Machine-learning estimates, not calculations

Task: estimate the ML-predicted r2SCAN+rVV10 result for Cu3Sn (001) grown on Ca3WO6 (001) (remark: this method failed a lab check: work of separation).
Answer: work of separation 0.9 J/m^2

Q: What does ML-predicted r2SCAN+rVV10 give for Ni (110) grown on ZnO (10-10) (remark: this method failed a lab check: work of separation)?
A: The work of separation is 1.9 J/m^2.

Q: What does ML-predicted r2SCAN+rVV10 give for a film of Ti (0001) on Ti-terminated Ti2SC (0001) (211 MAX type) (remark: this method has passed no lab check, and failed one on pairs that react)?
A: The work of separation is 4.2 J/m^2.

Q: What does ML-predicted r2SCAN+rVV10 give for ZrS (001) grown on Na3As (0001) (remark: this method failed a lab check: work of separation)?
A: The work of separation is 0.3 J/m^2.

Q: What does ML-predicted r2SCAN+rVV10 give for a film of TiAl (101) on N-terminated Ta2N (−12−11) (ε-Fe2N type) (remark: this method has passed no lab check, and failed one on pairs that react)?
A: The work of separation is 3.9 J/m^2.

Task: estimate the ML-predicted r2SCAN+rVV10 result for Pm (0001) grown on W5Si3 (100).
Answer: work of separation 3 J/m^2

Q: What does ML-predicted r2SCAN+rVV10 give for P63/m Si3N4(10-10) on Fm-3m K2Te(111)?
A: The work of separation is 1.3 J/m^2.

Q: What does ML-predicted r2SCAN+rVV10 give for Hf2Si (001) grown on Ti (10-10)?
A: The work of separation is 4.3 J/m^2.